Surrogate-model predictions

| Formula | Method | Remark | Result |
|---|---|---|---|
| cubic ScPt3(100)/trigonal MgI2(01-11) interface | estimated r2SCAN+rVV10 | this method failed a lab check: work of separation | work of separation per unit area 1.16 J/m^2 |
| hexagonal Nb2GaC(0001)/cubic NbC(100) interface | estimated r2SCAN+rVV10 | - | work of separation per unit area 4.09 J/m^2 |
| tetragonal Zr3GeO8(001)/orthorhombic NdBO3(101) interface | estimated r2SCAN+rVV10 | - | work of separation per unit area 1.48 J/m^2 |
| α-Co2Si(100)/face-centered cubic Al(111) interface | estimated r2SCAN+rVV10 | - | work of separation per unit area 4.46 J/m^2 |
| rhombohedral LiPb(10-11)/hexagonal Tc(10-11) interface | estimated r2SCAN+rVV10 | - | work of separation per unit area 2.52 J/m^2 |
| inverse perovskite Ti3InN(100)/cubic VN(100) interface | estimated r2SCAN+rVV10 | - | work of separation per unit area 4.68 J/m^2 |
| tetragonal HfSiS(001)/triclinic HfZrO4(001) [baddeleyite (001)] interface | estimated r2SCAN+rVV10 | this method failed a lab check: work of separation | work of separation per unit area 2.06 J/m^2 |
| monoclinic Ag2ZnSiO4(010)/orthorhombic ScAlO3(001) interface | estimated r2SCAN+rVV10 | - | work of separation per unit area 1.92 J/m^2 |
| rhombohedral SrZrN2(10-14)/hexagonal ZnO(10-10) interface | estimated r2SCAN+rVV10 | - | work of separation per unit area 1.48 J/m^2 |
| cubic MgPd(111)/rhombohedral Fe2O3(0001) interface | estimated r2SCAN+rVV10 | this method failed a lab check: work of separation | work of separation per unit area 2.85 J/m^2 |
| P21/m Zn3Mo2O9(101) on P-421m BaS3(001) | estimated r2SCAN+rVV10 | - | work of separation per unit area 0.49 J/m^2 |
| trigonal Hf2N2S(0001)/tetragonal BaZrN2(001) interface | estimated r2SCAN+rVV10 | - | work of separation per unit area 0.82 J/m^2 |
| cubic TiC(100)/orthorhombic TiSi(110) interface | estimated r2SCAN+rVV10 | - | work of separation per unit area 2.2 J/m^2 |
| hexagonal CaAgP(10-10)/hexagonal CdSe(10-10) interface | estimated r2SCAN+rVV10 | - | work of separation per unit area 1.37 J/m^2 |
| hexagonal Zn(0001)/tetragonal YSi2(101) interface | estimated r2SCAN+rVV10 | - | work of separation per unit area 1.68 J/m^2 |
| rhombohedral B(10-11)/hexagonal MoS2(0001) interface | estimated r2SCAN+rVV10 | - | work of separation per unit area 1.2 J/m^2 |
| tetragonal Pt2Si(100)/rhombohedral PdCoO2(0001) interface | estimated r2SCAN+rVV10 | - | work of separation per unit area 4.21 J/m^2 |
| half-Heusler ZrCoBi(110)/tetragonal CuGaS2(110) interface | estimated r2SCAN+rVV10 | - | work of separation per unit area 1.38 J/m^2 |
| P6/mmm SrPd5(0001) on Pmmn Ag3Sn(100) | estimated r2SCAN+rVV10 | - | work of separation per unit area 2.99 J/m^2 |
| Re(0001)/ZrSi2(001) interface | estimated r2SCAN+rVV10 | this method has passed no lab check, and failed one on pairs that react | interface separation energy 4.11 J/m^2 |
| B1 KF(100)/cubic SnF3(100) interface | estimated r2SCAN+rVV10 | - | work of separation per unit area 0.28 J/m^2 |
| L12 VRh3(111)/tetragonal BiOCl(001) interface | estimated r2SCAN+rVV10 | this method failed a lab check: work of separation | work of separation per unit area 0.75 J/m^2 |
| R-3m PtCoO2(0001) on P3221 SiO2(10-11) | estimated r2SCAN+rVV10 | this method failed a lab check: work of separation | work of separation per unit area 3.35 J/m^2 |
| Mg(0001)/β-gallia-type Al2O3(100) interface | estimated r2SCAN+rVV10 | this method failed a lab check: a work of adhesion's change between two substrates | interface separation energy 0.33 J/m^2 |